Surrogate-model predictions

When the hexagonal TiB2(10-12)/cubic InP(110) interface is calculated with surrogate r2SCAN+rVV10 (remark: this method failed a lab check: work of separation), the work of separation is 2.19 J m-2.
We ran surrogate r2SCAN+rVV10 on the hexagonal Nb3Se4(10-10)/B2 YAg(110) interface and found that its work of separation is 1.89 J m-2.